Estimated by a model fitted to DFT

1. SiC [F-43m], Sc migration by the interstitial mechanism, 3C, charge +3: ML-estimated HSE06 diffusion barrier 2.97 eV
2. zinc-blende CdTe, interstitially diffusing He carrying total charge 0: estimated r2SCAN migration barrier 0.57 eV
3. cubic BN, +3 state of Co_i: surrogate r2SCAN migration barrier 3 eV
4. GeO2 [P3121], Mo migration by the interstitial mechanism, α-quartz, charge +3: ML-estimated HSE06 energy barrier for diffusion (excluding formation) 1.13 eV
5. AlAs [F-43m], interstitial Si diffusion, zinc-blende, charge 0: surrogate r2SCAN migration barrier 0.97 eV
6. Ge, interstitial vanadium diffusion, 3+ charge state: ML-predicted DFT-r2SCAN migration barrier 1.18 eV
7. ZnTe, Fe interstitial carrying total charge +3, zinc-blende: ML-estimated r2SCAN migration barrier 0.78 eV
8. rutile TiO2, Be on Ti moving with a neighbouring V_Ti in charge state -6: ML-HSE06 diffusion barrier 1.43 eV
9. zinc-blende GaSb, +3 state of Mn interstitial: ML-estimated r2SCAN migration barrier 0.82 eV
10. Si2N2O [Cmc21], C in interstitial configuration, q = 0, orthorhombic: ML-predicted HSE06 rate-limiting migration barrier 1.95 eV
11. LiTaO3, Fe_int^+3, rhombohedral: ML-r2SCAN activation energy for migration 1.91 eV
12. ZrO2 [P42/nmc], Ta(i) with charge +2, tetragonal: ML-r2SCAN long-range migration barrier 2 eV
13. ZnO [P63mc], migration of interstitial C, wurtzite, charge -2: surrogate r2SCAN diffusion barrier 1.44 eV
14. hexagonal La2O3, Ta(i)^+3: ML-HSE06 migration energy 1.68 eV
15. Y2O3 [Ia-3], nitrogen migration by the interstitial mechanism, bixbyite, charge +1: ML-predicted r2SCAN migration enthalpy 1.63 eV
16. Y3Al5O12 [Ia-3d], +3 state of the interstitial Cr atom, garnet: surrogate HSE06 migration enthalpy 1.2 eV
17. Ga2O3 [C2/m], interstitial indium diffusion, β-phase, charge +1: ML-r2SCAN migration barrier 0.94 eV
18. Sc2O3, W(Sc) diffusing via V(Sc) with charge 0, bixbyite: ML-predicted r2SCAN hopping barrier for long-range diffusion 3.4 eV
19. rhombohedral YOF [R-3m], vanadium interstitial migration, +1 charge state: estimated hybrid DFT (HSE06) migration barrier 1.78 eV
20. SiO2 [P3221], Fe migration by the interstitial mechanism, α-quartz, charge 0: ML-r2SCAN migration energy 0.34 eV
21. MgO, substitutional Te on the O sublattice diffusing with a O vacancy [+2], rock-salt: estimated HSE06 activation energy for migration 3.1 eV
22. HfO2 [P21/c], N migration by the vacancy mechanism, monoclinic, on O's site, paired with a vacancy of O, charge +1: ML-predicted HSE06 long-range migration barrier 2.31 eV
23. wurtzite AlN, Ni atom at an interstitial site carrying total charge +1: surrogate r2SCAN rate-limiting migration barrier 1.04 eV
24. GaN [P63mc], Mn migration by the interstitial mechanism, wurtzite, charge +3: estimated r2SCAN hopping barrier for long-range diffusion 1.35 eV
25. θ-Al2O3, Ru atom at an interstitial site in charge state +2: ML-r2SCAN migration barrier 1.38 eV
26. InP, interstitial Y atom in charge state +3, zinc-blende: surrogate HSE06 migration enthalpy 1.63 eV
27. bulk 2H-tungsten(IV) selenide, interstitial vanadium diffusion, q = +1: surrogate DFT-HSE06 migration barrier 1.16 eV
28. zinc-blende ZnS, Sr_Zn–V_Zn complex, q = -2: ML-estimated r2SCAN hopping barrier for long-range diffusion 1.72 eV
29. ZnSe [F-43m], migration of interstitial tin, zinc-blende, charge +4: estimated HSE06 migration barrier 1.73 eV
30. TaC, Ba_C-V_C pair, rock-salt: estimated r2SCAN energy barrier for diffusion (excluding formation) 4.09 eV
31. GaP [F-43m], vacancy-mediated silicon diffusion, zinc-blende, on Ga's site, paired with a vacancy of Ga, charge -2: ML-estimated HSE06 rate-limiting migration barrier 2.73 eV
32. TiN [Fm-3m], S on Ti moving with a neighbouring V_Ti, rock-salt: ML-estimated r2SCAN energy barrier for diffusion (excluding formation) 3.77 eV